# A fitted model's guesses for possibly hypothetical materials

formula	space group	case	theory	remark	result
β-Ga2O3(001) covered by NbIr	-	-	ML-DFT-r2SCAN	-	areal energy density of the interface 0.4 J/m2
amorphous Te35Se65 (at.%)	-	-	an ML model of a learned potential	-	ρ_mass 4.8 g/cm3
Mg2Sn(110)/InSb(110)	-	-	ML-r2SCAN+rVV10 with HSE06 band edges	-	valence band lineup (Mg2Sn measured from InSb) 0.5 eV
monoclinic Pb2Cu3B4O11	P2/c, monoclinic	-	ML-DFT-r2SCAN	-	electron effective mass 16 m_0
AlSb(001) covered by CoGa	-	-	ML-DFT-r2SCAN	-	areal energy density of the interface 0.7 J/m2
Se	R-3	interstitial Se, in the growth that favours it most	ML-r2SCAN+rVV10 with HSE06 band edges	further charges may be stable	ΔH_f (E_F = E_VBM + E_g/2) 1.1 eV
triclinic Y2Co3GaO8	P-1, triclinic	-	ML-DFT-r2SCAN	-	electron effective mass 5 m_0
Re(0001)/Bi2O3(−101)	-	-	ML-r2SCAN+rVV10	this method failed a lab check	W_sep 1.4 J/m2
RbH(110) on InNbO4(110)	-	-	ML-r2SCAN+rVV10	this method failed a lab check	W_sep 1.2 J/m2
monoclinic Ga4Co3Te12PdAu4	Cm, monoclinic	-	ML-r2SCAN+rVV10	-	shear modulus μ 19 GPa
Mg(0001)/α-cristobalite-type SiO2(101)	-	-	ML-r2SCAN+rVV10	this method failed a lab check	W_sep 0.2 J/m2
InGaP (In content 50%)/AlGaAs (Al content 31.25%) heterojunction (substrate: AlP0.6875Sb0.3125(110))	-	-	ML-HSE06 + spin-orbit coupling	this method failed a lab check	valence band lineup (In0.5Ga0.5P measured from Al0.3125Ga0.6875As) -0.3 eV
hexagonal BaHfSi3O9	P-6c2, hexagonal	-	ML-r2SCAN, quasi-harmonic to first order	-	average linear CTE at 300 K (r2SCAN) 2 ppm/K
amorphous (SiO2)0.718(Al2O3)0.154(B2O3)0.077(Y2O3)0.051	-	-	ML-r2SCAN+rVV10	a learned potential made the glass	formation energy E_f -3.0 eV atom⁻¹
hexagonal AlHfMo3O8	P63mc, hexagonal	(10-10) surface plane	ML-r2SCAN+U	-	ionization potential 5.0 eV
KCr(SO4)2	P-3	-	ML-DFT-HSE06	-	ε_inf 2.6
Cu2HfGaTe4	I-42m	-	ML-r2SCAN+rVV10	-	shear modulus μ 11 GPa
amorphous (La2O3)0.352(HfO2)0.361(Ta2O5)0.164(Y2O3)0.123	-	-	ML-r2SCAN+rVV10	a learned potential made the glass	Young modulus 99 GPa
PtTe2–1L α-In2Se3 (octahedral In down) interface	-	-	ML-r2SCAN+rVV10	-	unrelaxed interfacial cleavage energy 0.4 J/m2
orthorhombic LaPmO3	Pnma, orthorhombic	-	ML-DFT-r2SCAN	-	high-frequency dielectric constant ε_∞ (r2SCAN) 4.3
amorphous (SiO2)0.444(Ga2O3)0.176(In2O3)0.131(GeO2)0.248	-	-	ML-r2SCAN+rVV10	a learned potential made the glass	Young modulus 77 GPa
CdTe(110)/Si(111), lattice match 2	-	-	ML-r2SCAN+rVV10 with HSE06 band edges	-	valence band lineup (CdTe measured from Si) -0.7 eV
orthorhombic ZnIH	Cmmm, orthorhombic	-	ML-r2SCAN+rVV10	-	effective mass of holes 0.9 m_0
orthorhombic Gd2HfN3	Immm, orthorhombic	neutral V_N defect, in the nitrogen-rich limit	ML-DFT-r2SCAN	-	defect formation energy 4.1 eV